ML estimates for known or invented materials (not simulated directly).

According to ML-DFT (r2SCAN), Mg3Sc7CoAg3Pd3 (P1) has a formation enthalpy of -0.43 eV per atom.
At the ML-hybrid DFT (HSE06) level, Sc10Ni3Pd2 (Pm-3n, cubic) shows an estimated E_gap of 0.00 eV.
According to ML-r2SCAN+rVV10, Sr2YAgSe4 (P2/m, monoclinic) has a formation enthalpy of -1.88 eV per atom.
According to ML-hybrid DFT (HSE06), Pd2RuSi (F-43m, cubic) has an estimated E_gap of 0.00 eV.
At the ML-DFT (r2SCAN) level, Sr2RhPtSn4 (Amm2, orthorhombic) shows a formation enthalpy of -0.73 eV per atom.
At the ML-r2SCAN+rVV10 level, Rb2LiYbCl6 (Fm-3m, cubic) shows a formation enthalpy of -2.38 eV per atom.
At the ML-r2SCAN with HSE06 band edges level, TiAl deposited on diamond(001) (remark: this method failed a lab check) shows an electron barrier height of 3.77 eV.
According to ML-r2SCAN+U and HSE06, Al3O3N (C2, monoclinic) has a clamped-ion dielectric permittivity ε(∞) of 3.22.
At the ML-hybrid DFT (HSE06) level, Na5SnP3 (P21/c, monoclinic) shows an estimated E_gap of 1.70 eV.
According to ML-r2SCAN+rVV10 with HSE06 band edges, Pd(001) on CuAlO2(01−12) (delafossite structure) has an electron barrier height of 2.07 eV.
According to ML-hybrid DFT (HSE06), LiCaMgSbO (Pmmm, orthorhombic) has an estimated E_gap of 1.11 eV.
According to ML-DFT (r2SCAN), La2SiO4(CO3) (P-1, triclinic) has a static dielectric constant ε_0 of 13.5.
At the ML-r2SCAN+rVV10 with HSE06 band edges level, cubic Xe(110) on a cubic MgS(100) substrate, lattice match 2 shows a band offset VBM(film) − VBM(substrate) of -2.38 eV.
According to ML-DFT (r2SCAN), MgB2 deposited on CdSe(10-10) has an interfacial energy of 0.33 J m⁻².
According to ML-r2SCAN+rVV10, Ag3SbO3 (Cmc21, orthorhombic) has an estimated E_gap of 1.07 eV.
According to ML-DFT (r2SCAN), crystalline Mo3ReC4/Al2O3 (remark: a learned potential made the glass) has a work per unit area to separate the interface without relaxation of 0.94 J m⁻².
At the ML-hybrid DFT (HSE06) level, CsBeH6C4Cl9 (Cc) shows an estimated E_gap of 6.05 eV.
According to ML-DFT (LDA), RhAs (Pnma) has a shear modulus of 70 GPa.
At the ML-DFT (r2SCAN) level, Na2La(NO3)5·2H2O (Fdd2, orthorhombic) shows a bulk modulus B of 25.6 GPa.
At the ML-HSE06 + SOC level, In0.5Ga0.5As0.8125P0.1875/In0.875Al0.125P on InP(001) (remark: this method failed a lab check) shows a band offset CBM(second layer) − CBM(first layer) of 0.37 eV.
According to ML-r2SCAN+rVV10 with HSE06 band edges, cubic RbBr(100) on a B1 CdO(100) substrate has a band offset VBM(film) − VBM(substrate) of -1.51 eV.
According to ML-r2SCAN+rVV10, a (100) slab of TiO2 (titanium dioxide) (Pa-3, cubic) has an ionization energy of 7.78 eV.
At the ML-DFT (r2SCAN) level, the (001) surface of Y2Pt3CuSi4 (P-4m2) shows a γ_surf of 1.77 J m⁻².
According to ML-DFT (r2SCAN), a (0001) slab of Rh3Ir (P63/mmc, hexagonal) has a γ_surf of 2.30 J m⁻².
According to ML-DFT (r2SCAN), KMn4F10 (I4/mmm, tetragonal) has a Drude plasma energy ħΩ_p of 1.22 eV.
At the ML-DFT (r2SCAN) level, a (041) slab of Nb5Ru4B (Cmcm, orthorhombic) shows an E_vac − E_F of 4.13 eV.
At the ML-DFT (r2SCAN) level, a (041) slab of Hf9Te2 (Pbam, orthorhombic) shows an E_vac − E_F of 3.60 eV.
At the ML-r2SCAN+rVV10 level, an Os(10-10) contact to 1L-antimonene shows an energy per unit area to separate the interface into unrelaxed slabs of 3.14 J m⁻².
According to ML-DFT (r2SCAN), a (110) slab of Tm3Al2 (P42/mnm, tetragonal) has an E_vac − E_F of 3.48 eV.
At the ML-DFT (r2SCAN) level, a-SiO2/(La,Sm)O_x/a-HfO2 (La:Sm = 75:25 in the interlayer) (remark: a learned potential made the glass; this method failed a lab check; the HfO2 is largely crystalline) shows a threshold-voltage change (ΔV_TH) of -0.613 V.
At the ML-DFT (r2SCAN) level, a-SiO2/(Li,V)O_x/a-HfO2 (Li:V = 50:50 in the interlayer) (remark: a learned potential made the glass; this method failed a lab check; the HfO2 is largely crystalline) shows a threshold-voltage change (ΔV_TH) of -0.723 V.
According to ML-DFT (r2SCAN), CaPb5 (P6/mmm, hexagonal) has a bulk resistivity at room temperature of 51 μΩ cm.